Machine-learning estimates, not calculations

Within estimated r2SCAN+rVV10, Nb5Se4(110) on Ca2ZnN2(001) (remark: this method failed a lab check: work of separation) is found to have a W_sep of 1.21 J m⁻².
Within estimated r2SCAN+rVV10, I4/mmm HfH2(101) on P4/mbm Ta3B2(110) is found to have a W_sep of 3.88 J m⁻².
gallium(III) sulfide (010) on strontium sulfide (100) was studied in estimated r2SCAN+rVV10, where its W_sep equals 0.45 J m⁻².
Within estimated r2SCAN+rVV10, Im-3m Ir3Ge7(100) on Im-3m Mo(100) is found to have a W_sep of 4.17 J m⁻².
HfRu(110) on Zr5Te4(110) was studied in estimated r2SCAN+rVV10, where its W_sep equals 1.99 J m⁻².
Within estimated r2SCAN+rVV10, nickel(II) sulfide (02-21) on osmium(10-11) is found to have a W_sep of 3.38 J m⁻².
AlB2-type yttrium disilicide (10-11) on niobium monoboride (111) was studied in estimated r2SCAN+rVV10, where its W_sep equals 3.06 J m⁻².
Fm-3m Co(111) on P63mc KSnAs(10-10) was studied in estimated r2SCAN+rVV10 (remark: this method failed a lab check: work of separation), where its W_sep equals 1.36 J m⁻².
Within estimated r2SCAN+rVV10, niobium arsenide (103) on nickel monosilicide (001) is found to have a W_sep of 2.59 J m⁻².
Within estimated r2SCAN+rVV10, VTc(110) on Ba3GeO(010) (remark: this method failed a lab check: work of separation) is found to have a W_sep of 1.43 J m⁻².
the scandium(0001)–rock salt-type hafnium carbide (001) interface was studied in estimated r2SCAN+rVV10 (remark: this method has passed no lab check, and failed one on pairs that react), where its W_sep equals 2.81 J m⁻².
Within estimated r2SCAN+rVV10, hafnium ditelluride (0001) on rhombohedral gallium oxide (10-11) (remark: this method failed a lab check: work of separation) is found to have a W_sep of 0.4 J m⁻².
Within estimated r2SCAN+rVV10, nickel(111) on molybdenum monoboride (001) is found to have a W_sep of 5.57 J m⁻².
Within estimated r2SCAN+rVV10, TiW(111) [bcc (111)] on iridium(111) is found to have a W_sep of 5.48 J m⁻².
P63/mmc PtSn(10-10) on Cmcm HfGe2(010) was studied in estimated r2SCAN+rVV10, where its W_sep equals 1.91 J m⁻².
CuRhO2(10-11) on AgScO2(0001) was studied in estimated r2SCAN+rVV10, where its W_sep equals 1.53 J m⁻².